orthorhombic YNiPd (space group Imma) / ML-DFT-r2SCAN / elastic constant C44 55.7 GPa
tetragonal TiRuPtGa (space group I-4m2) / ML-DFT-r2SCAN / elastic constant C44 107.3 GPa
tetragonal V6NiPdC2 (space group P4/mmm) / ML-DFT-r2SCAN / elastic constant C44 94.9 GPa
rhombohedral SrS2O6 (space group R3) / ML-r2SCAN+rVV10 / elastic constant C44 5.6 GPa
monoclinic Nb2CrSi2 (space group C2/m) / ML-DFT-r2SCAN / elastic constant C44 130.0 GPa
rhombohedral Zr2Ta3Mo (space group R-3m) / ML-DFT-r2SCAN / elastic constant C44 45.9 GPa
trigonal SrSmAgN2 (space group P-3m1) / ML-DFT-r2SCAN / elastic constant C44 32.8 GPa
Mo2Ru3Zn2 (space group C2/m) / ML-DFT-r2SCAN / elastic constant C44 103.2 GPa
rhombohedral SrCo2Sb (space group R-3m) / ML-DFT-r2SCAN / elastic constant C44 22.5 GPa
orthorhombic RuCuGa (space group Pmn21) / ML-DFT-r2SCAN / elastic constant C44 74.8 GPa
Y5Rh2O12 (space group C2/m) / ML-DFT-r2SCAN / elastic constant C44 67.6 GPa
tetragonal SrCuIn6 (space group P4/mmm) / ML-DFT-r2SCAN / elastic constant C44 19.4 GPa
cubic GdCr2Ga20 (space group Fd-3m) / ML-DFT-r2SCAN / elastic constant C44 44.0 GPa
tetragonal Hf2Ti4Si6Mo3 (space group P4/mbm) / ML-DFT-r2SCAN / elastic constant C44 111.0 GPa
orthorhombic Bi3NiO7 (space group Ama2) / ML-r2SCAN+U / elastic constant C44 48.7 GPa
tetragonal Sr4ThO4N (space group I4/mmm) / ML-DFT-r2SCAN / elastic constant C44 60.3 GPa